Estimated by a model fitted to DFT

{"compound": "Nb4O5(201)/WSi2(110) interface", "method": "ML-predicted r2SCAN+rVV10", "work per unit area to separate the interface into two free surfaces [J m-2]": 2.47}
{"compound": "TaB(111)/PdCoO2(01-12) interface", "method": "ML-predicted r2SCAN+rVV10", "work per unit area to separate the interface into two free surfaces [J m-2]": 3.16}
{"compound": "Bi2Ir2O7(100)/δ-NbN(100) interface", "method": "ML-predicted r2SCAN+rVV10", "work per unit area to separate the interface into two free surfaces [J m-2]": 2.59}
{"compound": "Ga(001)/V2AlC(0001) interface", "method": "ML-predicted r2SCAN+rVV10", "work per unit area to separate the interface into two free surfaces [J m-2]": 3.78}
{"compound": "Mg(0001) on Ca-ended CaSnO3(010) (orthorhombic perovskite structure)", "method": "ML-predicted r2SCAN+rVV10", "remark": "this method failed a lab check: a work of adhesion's change between two substrates", "reversible work per unit area to separate the interface into two free surfaces [J m-2]": 1.05}
{"compound": "K(110)/polar orthorhombic hafnia-structured ZrO2(110)", "method": "ML-predicted r2SCAN+rVV10", "remark": "this method failed a lab check: a work of adhesion's change between two substrates", "reversible work per unit area to separate the interface into two free surfaces [J m-2]": 0.61}
{"compound": "PbBr2(001)/BaGeF6(11-20) interface", "method": "ML-predicted r2SCAN+rVV10", "work per unit area to separate the interface into two free surfaces [J m-2]": 0.25}
{"compound": "Fm-3m SrF2(110) on Fd-3m MgRh2O4(110)", "method": "ML-predicted r2SCAN+rVV10", "work per unit area to separate the interface into two free surfaces [J m-2]": 1.22}
{"compound": "Zr2Si(101)/Ta3B2(110) interface", "method": "ML-predicted r2SCAN+rVV10", "work per unit area to separate the interface into two free surfaces [J m-2]": 4.6}
{"compound": "YB4(100)/Ag2BaSnSe4(010) interface", "method": "ML-predicted r2SCAN+rVV10", "remark": "this method failed a lab check: work of separation", "work per unit area to separate the interface into two free surfaces [J m-2]": 1.96}
{"compound": "YH2(111)/OsAl2(001) interface", "method": "ML-predicted r2SCAN+rVV10", "remark": "this method failed a lab check: work of separation", "work per unit area to separate the interface into two free surfaces [J m-2]": 2.15}
{"compound": "TiRe(110)/ZrAl3(101) interface", "method": "ML-predicted r2SCAN+rVV10", "work per unit area to separate the interface into two free surfaces [J m-2]": 4.03}